VZn2F9 (vanadium zinc fluoride) (C2) / ML-r²SCAN+U / distance to the next conduction band of its spin: 0.04 eV
Na4Y3PuSe8 (sodium yttrium plutonium selenide) (R-3m) / ML-r²SCAN / distance to the next conduction band of its spin: 0.01 eV
Cu5Cr2O2(PO4)4 (C2) / ML-r²SCAN+U / distance to the next conduction band of its spin: 0.04 eV
NdMn3Cu16Rh18O42 (Pnma) / ML-r²SCAN+U / distance to the next conduction band of its spin: 0.01 eV
CuGa2(SeO3)4 (P21/c) / ML-r²SCAN+rVV10 / distance to the next conduction band of its spin: 0.04 eV
Cs5PuCu3O9 (R3m) / ML-r²SCAN+rVV10 / distance to the next conduction band of its spin: 0.02 eV
Cs2PuBr4F2 (C2/m) / ML-r²SCAN+rVV10 / distance to the next conduction band of its spin: 0.07 eV
Ra2GdOsO6 (radium gadolinium osmium oxide) (Fm-3m) / ML-r²SCAN / distance to the next conduction band of its spin: 0.66 eV
LiNiCl4 (lithium nickel chloride) (P-1) / ML-r²SCAN+U+rVV10 / distance to the next conduction band of its spin: 1.10 eV
Re2O4Cl5 (P1) / ML-r²SCAN+rVV10 / distance to the next conduction band of its spin: 0.04 eV
Sr2NiI6 (strontium nickel iodide) (P21/c) / ML-r²SCAN+U+rVV10 / distance to the next conduction band of its spin: 0.01 eV
MgMn3TiO8 (magnesium manganese titanium oxide) (Cm) / ML-r²SCAN+U / distance to the next conduction band of its spin: 0.16 eV
Mg2MnBr6 (P21/c) / ML-r²SCAN+U+rVV10 / distance to the next conduction band of its spin: 0.01 eV
Ca4NiTaO8 (calcium nickel tantalum oxide) (Cmmm) / ML-r²SCAN+U / distance to the next conduction band of its spin: 2.56 eV
ScIrO4 (scandium iridium oxide) (Pbcn) / ML-r²SCAN+U / distance to the next conduction band of its spin: 0.00 eV
MgAu3Cr2V(PO4)6 (P1) / ML-r²SCAN+U / distance to the next conduction band of its spin: 0.12 eV